Estimates from a network trained on simulations for possibly hypothetical materials

## C7H15NO4 (P21)
ML-r2SCAN+rVV10 results
hole mass: 9.8 m0

## Tl2InBr5 (I4mm)
ML-r2SCAN+rVV10 results
hole mass: 1.48 m0

## ScAl3As4O14 (C2)
ML-r²SCAN results
hole mass: 4.4 m0

## AlO (P41212)
ML-r²SCAN results
hole mass: 2.02 m0

## Au3AsS6 (C2/c)
ML-r2SCAN+rVV10 results
hole mass: 0.92 m0

## C16H13N3O2 (P-1)
ML-r2SCAN+rVV10 results
hole mass: 8.6 m0

## FeSbO2At (P21/m)
ML-r2SCAN+rVV10 results
hole mass: 0.82 m0

## CaSn(AsO4)2 (C2/m)
ML-r²SCAN results
hole mass: 2.37 m0

## ordered TaCl1.5Br1.5 (Pm)
ML-r2SCAN+U+rVV10 results
hole mass: 4.2 m0

## Pt3P2Se8 (P-3m1)
an ML model of a calculation of effective masses (r2SCAN on HSE06's structure, without spin-orbit coupling) results
avg. mh*: 1.43 m0

## AlIrCl6 (C2)
ML-r2SCAN+rVV10 results
hole mass: 2.46 m0

## C12H8F6O3 (P-1)
ML-r2SCAN+rVV10 results
hole mass: 10.3 m0